amorphous Se$_{29}$Si$_{7}$Te$_{64}$ by ML-r²SCAN+rVV10 (remark: a learned potential made the glass) → Young's modulus 17.1 GPa
orthorhombic MoZrBC (#63), neutral C-site vacancy (V$_{\mathrm{C}}$), C-rich by ML-DFT (r2SCAN) → formation energy 1.12 eV
triclinic Ga$_{2}$InZnAsSe$_{4}$ (#1) by ML-hybrid DFT (HSE06) → predicted band gap 1.93 eV
rhombohedral AlF$_{3}$ (01$\bar{1}$2) on top of hexagonal WS$_{2}$ (0001) by ML-r²SCAN+rVV10 with HSE06 band edges → valence offset (film less substrate) -7.25 eV
tetragonal VGd$_{2}$O$_{2}$ (#139), (102)-oriented surface by ML-DFT (r2SCAN) → work function 2.73 eV
Ir (100)/monolayer TiS$_{3}$ junction by ML-r²SCAN+rVV10 → unrelaxed work of separation 3.09 J/m²
orthorhombic Ni$_{2}$Ge (101) on top of wurtz-kesterite Ag$_{2}$ZnSiS$_{4}$ (010) by ML-r²SCAN+rVV10 with HSE06 band edges (remark: this method failed a lab check) → electron barrier 1.43 eV
amorphous Si55B45 oxynitride with 34% N by ML-r²SCAN+rVV10 (remark: a learned potential made the glass) → formation energy -2.09 eV/atom
CoAuSb6 (C2/m) by ML-r²SCAN+rVV10 → plasma frequency 2.98 eV
tetragonal SnAl$_{2}$CaSb$_{4}$ (#121), (110)-oriented surface by ML-r²SCAN+rVV10 → ionization energy 4.82 eV
orthorhombic AlFeCr$_{8}$ (#51) by ML-DFT-PBEsol → phonon-limited resistivity at 300 K 72 μΩ cm
P-3m1 Sb2Te(0001) on P42/mnm TiO2(100), fit 2 by ML-r²SCAN+rVV10 (remark: this method failed a lab check) → work of separation 0.27 J/m²